ZnSe/Al$_{0.875}$In$_{0.125}$As heterostructure on GaAs(001) by ML-HSE06 + spin-orbit coupling (remark: this method failed a lab check) -> electron barrier from the first layer into the second 0.15 eV
GaSb$_{0.25}$P$_{0.75}$/In$_{0.5625}$Ga$_{0.4375}$As$_{0.375}$P$_{0.625}$ heterostructure on GaAs(001) by ML-HSE06 + spin-orbit coupling (remark: this method failed a lab check) -> electron barrier from the first layer into the second -0.35 eV